According to ML-r2SCAN with HSE06 band edges, the ZrGa/AlGaN₂(101̄0) interface (remark: this method failed a lab check) has an n-type barrier height of 1.7 eV.

According to ML-r2SCAN+rVV10 with HSE06 band edges, the cubic AcH₂(110)/hexagonal MgTe(112̄0) interface (remark: this method failed a lab check) has an n-type barrier height of 0.6 eV.

According to ML-DFT (r2SCAN), MgYO(BO₃) (Ama2) has a predicted E_gap of 4.8 eV.

At the ML-DFT (r2SCAN) level, Al15Ge16VO48 (P312) shows a shear modulus G of 78 GPa.